Output of a DFT surrogate for materials that may not exist

At the ML-r²SCAN+U level, MoB2O6 (P222_1) shows a slope of ln(magnetic moment) vs. ln(volume) of 0.0.

At the ML-r2SCAN meta-GGA level, TiMn2Rh3 (Im-3m) shows a slope of ln(magnetic moment) vs. ln(volume) of 0.4.